interface of β-(In₀.₁₂₅Ga₀.₈₇₅)₂O₃ with β-(Al₀.₃₇₅Ga₀.₆₂₅)₂O₃, (2̄01) orientation, at the in-plane lattice constant of β-In₀.₂₅Ga₁.₇₅O₃
functional: an ML model of a dielectric-dependent hybrid + spin-orbit coupling
remark: this method failed a lab check
electron barrier from the first layer into the second: 0.6 eV

interface of CaSnO₃ with Sr₀.₅Ca₀.₅Sn₀.₂₅Ti₀.₇₅O₃, (001) orientation, at the in-plane lattice constant of NaTaO₃
functional: an ML model of a dielectric-dependent hybrid + spin-orbit coupling
remark: this method failed a lab check
electron barrier from the first layer into the second: -0.5 eV

interface of La₀.₅Bi₀.₅ScO₃ with YInO₃, (001) orientation, at the in-plane lattice constant of SrTiO₃
functional: an ML model of a dielectric-dependent hybrid + spin-orbit coupling
remark: this method failed a lab check
electron barrier from the first layer into the second: 0.5 eV

interface of β-(Al₀.₆₂₅Ga₀.₃₇₅)₂O₃ with β-(Al₀.₇₅In₀.₂₅)₂O₃, (001) orientation, at the in-plane lattice constant of β-Al₀.₂₅Ga₁.₇₅O₃
functional: an ML model of a dielectric-dependent hybrid + spin-orbit coupling
remark: this method failed a lab check
electron barrier from the first layer into the second: -0.3 eV

interface of BaHf₀.₇₅Ge₀.₂₅O₃ with LaSc₀.₅Lu₀.₅O₃, (001) orientation, at the in-plane lattice constant of Sr₀.₅Ca₀.₅HfO₃
functional: an ML model of a dielectric-dependent hybrid + spin-orbit coupling
remark: this method failed a lab check
electron barrier from the first layer into the second: 1.1 eV

interface of β-AlIn₀.₅Ga₀.₅O₃ with β-Al₀.₇₅In₀.₅Ga₀.₇₅O₃, (2̄01) orientation, at the in-plane lattice constant of β-Al₁.₂₅Ga₀.₇₅O₃
functional: an ML model of a dielectric-dependent hybrid + spin-orbit coupling
remark: this method failed a lab check
electron barrier from the first layer into the second: -0.1 eV

interface of β-(Al₀.₂₅Ga₀.₇₅)₂O₃ with β-(Al₀.₆₂₅Ga₀.₃₇₅)₂O₃, (010) orientation, at the in-plane lattice constant of β-Al₀.₇₅Ga₁.₂₅O₃
functional: an ML model of a dielectric-dependent hybrid + spin-orbit coupling
remark: this method failed a lab check
electron barrier from the first layer into the second: 0.8 eV

interface of Ba₀.₅Ca₀.₅Zr₀.₅Hf₀.₅O₃ with KNbO₃, (001) orientation, at the in-plane lattice constant of SrTiO₃
functional: an ML model of a dielectric-dependent hybrid + spin-orbit coupling
remark: this method failed a lab check
electron barrier from the first layer into the second: -2.6 eV

β-Ga2O3/β-Al1.25In0.5Ga0.25O3 on β-AlGaO3(−201)
functional: an ML model of a dielectric-dependent hybrid + spin-orbit coupling
remark: this method failed a lab check
electron barrier from the first layer into the second: 0.5 eV

CaSnO3/PbSnO3 on PbHf0.25Sn0.75O3(001)
functional: an ML model of a dielectric-dependent hybrid + spin-orbit coupling
remark: this method failed a lab check
electron barrier from the first layer into the second: -0.2 eV

Sr0.5Pb0.5Sn0.75Ti0.25O3/CaSnO3 on KTa0.5Sb0.5O3(001)
functional: an ML model of a dielectric-dependent hybrid + spin-orbit coupling
remark: this method failed a lab check
electron barrier from the first layer into the second: -0.5 eV

interface of β-Al₀.₇₅In₀.₂₅GaO₃ with β-(Al₀.₂₅Ga₀.₇₅)₂O₃, (2̄01) orientation, at the in-plane lattice constant of β-Al₀.₇₅In₀.₅Ga₀.₇₅O₃
functional: an ML model of a dielectric-dependent hybrid + spin-orbit coupling
remark: this method failed a lab check
electron barrier from the first layer into the second: -0.2 eV

interface of CaSnO₃ with BiGa₀.₇₅In₀.₂₅O₃, (001) orientation, at the in-plane lattice constant of BaTiO₃
functional: an ML model of a dielectric-dependent hybrid + spin-orbit coupling
remark: this method failed a lab check
electron barrier from the first layer into the second: 0.1 eV

interface of β-Al₀.₂₅In₀.₂₅Ga₁.₅O₃ with β-(Al₀.₃₇₅Ga₀.₆₂₅)₂O₃, (010) orientation, at the in-plane lattice constant of β-Al₀.₅Ga₁.₅O₃
functional: an ML model of a dielectric-dependent hybrid + spin-orbit coupling
remark: this method failed a lab check
electron barrier from the first layer into the second: 0.8 eV

interface of β-(In₀.₂₅Ga₀.₇₅)₂O₃ with β-AlIn₀.₂₅Ga₀.₇₅O₃, (2̄01) orientation, at the in-plane lattice constant of β-Ga₂O₃
functional: an ML model of a dielectric-dependent hybrid + spin-orbit coupling
remark: this method failed a lab check
electron barrier from the first layer into the second: 0.8 eV

interface of BiLuO₃ with LaScO₃, (001) orientation, at the in-plane lattice constant of Ba₀.₅Pb₀.₅TiO₃
functional: an ML model of a dielectric-dependent hybrid + spin-orbit coupling
remark: this method failed a lab check
electron barrier from the first layer into the second: 1.6 eV

interface of KNbO₃ with LaGa₀.₂₅Y₀.₇₅O₃, (001) orientation, at the in-plane lattice constant of SrSnO₃
functional: an ML model of a dielectric-dependent hybrid + spin-orbit coupling
remark: this method failed a lab check
electron barrier from the first layer into the second: 3.5 eV

interface of KTaO₃ with Sr₀.₅Pb₀.₅HfO₃, (001) orientation, at the in-plane lattice constant of Ba₀.₅Sr₀.₅ZrO₃
functional: an ML model of a dielectric-dependent hybrid + spin-orbit coupling
remark: this method failed a lab check
electron barrier from the first layer into the second: 1.4 eV

β-Al1.5In0.5O3/β-Al1.25Ga0.75O3 on β-Al0.5Ga1.5O3(001)
functional: an ML model of a dielectric-dependent hybrid + spin-orbit coupling
remark: this method failed a lab check
electron barrier from the first layer into the second: 0.3 eV

interface of K₀.₅Na₀.₅Ta₀.₂₅Nb₀.₇₅O₃ with KNbO₃, (001) orientation, at the in-plane lattice constant of SrTiO₃
functional: an ML model of a dielectric-dependent hybrid + spin-orbit coupling
remark: this method failed a lab check
electron barrier from the first layer into the second: -0.3 eV

interface of PbTiO₃ with PbHfO₃, (001) orientation, at the in-plane lattice constant of AgNbO₃
functional: an ML model of a dielectric-dependent hybrid + spin-orbit coupling
remark: this method failed a lab check
electron barrier from the first layer into the second: 0.6 eV

interface of K₀.₅Na₀.₅NbO₃ with PbTiO₃, (001) orientation, at the in-plane lattice constant of RbNbO₃
functional: an ML model of a dielectric-dependent hybrid + spin-orbit coupling
remark: this method failed a lab check
electron barrier from the first layer into the second: 0.4 eV

interface of β-(Al₀.₃₇₅Ga₀.₆₂₅)₂O₃ with β-(Al₀.₆₂₅Ga₀.₃₇₅)₂O₃, (001) orientation, at the in-plane lattice constant of β-Ga₂O₃
functional: an ML model of a dielectric-dependent hybrid + spin-orbit coupling
remark: this method failed a lab check
electron barrier from the first layer into the second: 0.5 eV

interface of La₀.₅Bi₀.₅ScO₃ with BiLuO₃, (001) orientation, at the in-plane lattice constant of SrTiO₃
functional: an ML model of a dielectric-dependent hybrid + spin-orbit coupling
remark: this method failed a lab check
electron barrier from the first layer into the second: 0.1 eV

interface of β-Al₀.₇₅In₀.₅Ga₀.₇₅O₃ with β-Al₁.₅In₀.₂₅Ga₀.₂₅O₃, (010) orientation, at the in-plane lattice constant of β-Ga₂O₃
functional: an ML model of a dielectric-dependent hybrid + spin-orbit coupling
remark: this method failed a lab check
electron barrier from the first layer into the second: 1.0 eV

interface of BaSn₀.₂₅Ti₀.₇₅O₃ with SrHfO₃, (001) orientation, at the in-plane lattice constant of YInO₃
functional: an ML model of a dielectric-dependent hybrid + spin-orbit coupling
remark: this method failed a lab check
electron barrier from the first layer into the second: 2.4 eV

interface of LaScO₃ with Y₀.₅Bi₀.₅Al₀.₂₅Sc₀.₇₅O₃, (001) orientation, at the in-plane lattice constant of Sr₀.₅Pb₀.₅ZrO₃
functional: an ML model of a dielectric-dependent hybrid + spin-orbit coupling
remark: this method failed a lab check
electron barrier from the first layer into the second: -1.3 eV

interface of KTaO₃ with BaSnO₃, (001) orientation, at the in-plane lattice constant of LaInO₃
functional: an ML model of a dielectric-dependent hybrid + spin-orbit coupling
remark: this method failed a lab check
electron barrier from the first layer into the second: -0.8 eV

BaTiO3/SrSn0.75Ti0.25O3 on GdScO3(001)
functional: an ML model of a dielectric-dependent hybrid + spin-orbit coupling
remark: this method failed a lab check
electron barrier from the first layer into the second: 1.3 eV

interface of LaScO₃ with Ba₀.₅Pb₀.₅Hf₀.₇₅Ti₀.₂₅O₃, (001) orientation, at the in-plane lattice constant of SrZr₀.₂₅Hf₀.₇₅O₃
functional: an ML model of a dielectric-dependent hybrid + spin-orbit coupling
remark: this method failed a lab check
electron barrier from the first layer into the second: -1.9 eV

Ca0.5Pb0.5HfO3/YInO3 on SrHfO3(001)
functional: an ML model of a dielectric-dependent hybrid + spin-orbit coupling
remark: this method failed a lab check
electron barrier from the first layer into the second: -0.5 eV

interface of Ba₀.₅Sr₀.₅HfO₃ with Ba₀.₅Pb₀.₅ZrO₃, (001) orientation, at the in-plane lattice constant of PbSnO₃
functional: an ML model of a dielectric-dependent hybrid + spin-orbit coupling
remark: this method failed a lab check
electron barrier from the first layer into the second: -0.9 eV